A fitted model's guesses for possibly hypothetical materials (not calculations).

formula, space group, case, theory, remark, result
RbVO2Cl2, "Pnma, orthorhombic", (100) surface, ML-r²SCAN+rVV10, -, surface energy 0.22 J m-2
amorphous Y0.6Zr0.28Ta0.12O1.76, -, -, ML-r2SCAN, a learned potential made the glass, static dielectric constant 20.7
Hf2ZrTiN4, "R-3m, rhombohedral", -, ML-r2SCAN, -, K0 271 GPa
Ti10PdSb5, "Pnma, orthorhombic", -, ML-r2SCAN, -, K0 123 GPa
V2O3(SeO3)2, P21/c, Ti on V's site, ML-HSE06, further charges may be stable, (1+/0) charge transition level above the VBM 1.02 eV
TiV2Ge, "Cmcm, orthorhombic", -, ML-r2SCAN, -, ħω_p 2.79 eV
K2Tc3S6, "C2/c, monoclinic", -, ML-r2SCAN, -, electron band mass 3.0 m_0
HfCoSnRh2, F-43m, -, ML-r2SCAN, -, predicted VBM–CBM gap 0.00 eV
SrBaMgP2, Cmc21, -, ML-r²SCAN+rVV10, -, "lattice contribution to the thermal conductivity at 300 K (directional average, single isotope per element, r2SCAN + BTE) 2.76 W m-1 K-1"
As2GaAl, P4/mmm, (211) surface, ML-r2SCAN, -, WF 4.91 eV
LiSc3S4, "C2/m, monoclinic", (131) surface, ML-r²SCAN+rVV10, -, WF 2.97 eV
SbZr on amorphous ZrO2, -, -, ML-r2SCAN, a learned potential made the glass; this method failed a lab check, effective work function 3.81 eV
film of ErH2 on AlGaN2(0001), -, -, ML-r2SCAN, -, interface energy 0.73 J m-2
Bi3AuO6, "P2/m, monoclinic", -, ML-r2SCAN, -, hole mass 1.85 m_0
TlBiS2(10-14)/RbLaSe2(10-14), -, -, ML-r²SCAN+rVV10 with HSE06 band edges, -, valence band offset of TlBiS2 with respect to RbLaSe2 0.91 eV
VCdCo2, Fm-3m, -, ML-r2SCAN, -, K0 150 GPa
Ba2ZnO2F2, "I4/mmm, tetragonal", "(310) surface, from the bulk band edges", ML-HSE06, -, VBM depth below vacuum 3.52 eV
monolayer MoSi2N4 in contact with Fe(100), -, -, ML-r²SCAN+rVV10, -, unrelaxed interfacial cleavage energy 0.50 J m-2
La2SbO5F, "P21/c, monoclinic", -, ML-r2SCAN, -, electron band mass 0.76 m_0
VSn2 on c-BN(110), -, -, ML-r²SCAN with HSE06 band edges, this method failed a lab check, n-type barrier height 2.59 eV
MgZn2Ga6Ge3O18, "Cmc21, orthorhombic", -, ML-r2SCAN, -, formation enthalpy -2.00 eV/atom
Au(001) in contact with Y2SiO5(001), -, -, ML-r²SCAN+rVV10 with HSE06 band edges, -, n-type barrier height 4.09 eV
Mn3Ir2Ga, "Fd-3m, cubic", (111) surface, ML-r2SCAN, -, WF 4.16 eV
a-Y0.6Ca0.4O1.3 in contact with 4H-SiC, -, -, ML-r²SCAN with hybrid band edges, a learned potential made the glass; this method failed a lab check, CBO (barrier for electrons) -0.31 eV